Within ML-r²SCAN+rVV10 with HSE06 band edges, CaCd2As2(0001) grown on CdZnTe2(100) [zincblende (110)], coincidence cell 2 is found to have a barrier height for holes going from CaCd2As2 to CdZnTe2 of 0.52 eV.

PbF2(111) grown on MgO(100) was studied in ML-r²SCAN+rVV10 with HSE06 band edges, where its barrier height for holes going from PbF2 to MgO equals -1.16 eV.

Ac2O3(0001) grown on hexagonal CdS(10-10) was studied in ML-r²SCAN+rVV10 with HSE06 band edges, where its barrier height for holes going from Ac2O3 to CdS equals -0.43 eV.

Within ML-r²SCAN+rVV10 with HSE06 band edges, GeS(100) grown on BiOF(001) is found to have a barrier height for holes going from GeS to BiOF of 2.62 eV.

Within ML-r²SCAN+rVV10 with HSE06 band edges, Ba2ZrS4(110) grown on Tl2O(0001) is found to have a barrier height for holes going from Ba2ZrS4 to Tl2O of -0.90 eV.

Within ML-r²SCAN+rVV10 with HSE06 band edges, NaBr(100) grown on Sr3V2O8(0001) is found to have a barrier height for holes going from NaBr to Sr3V2O8 of 0.47 eV.

Within ML-r²SCAN+rVV10 with HSE06 band edges, Fm-3m LiI(100) on P63mc AlN(11-20) is found to have a barrier height for holes going from LiI to AlN of 0.40 eV.

Within ML-r²SCAN+rVV10 with HSE06 band edges, ZnAl2O4(110) grown on ScAl3N4(010) [wurtzite (11-20)] is found to have a barrier height for holes going from ZnAl2O4 to ScAl3N4 of -1.32 eV.

Within ML-r²SCAN+rVV10 with HSE06 band edges, MgGeAs2(001) grown on InP(111)B is found to have a barrier height for holes going from MgGeAs2 to InP of 0.15 eV.

R-3m MgCN2(01-12) on Fd-3m Ge(100) was studied in ML-r²SCAN+rVV10 with HSE06 band edges, where its barrier height for holes going from MgCN2 to Ge equals -2.78 eV.

cubic CdS(111)A grown on RbLaO2(0001) was studied in ML-r²SCAN+rVV10 with HSE06 band edges, where its barrier height for holes going from CdS to RbLaO2 equals -1.18 eV.

Bi2TeO6(010) grown on BeS(110) was studied in ML-r²SCAN+rVV10 with HSE06 band edges, where its barrier height for holes going from Bi2TeO6 to BeS equals -1.10 eV.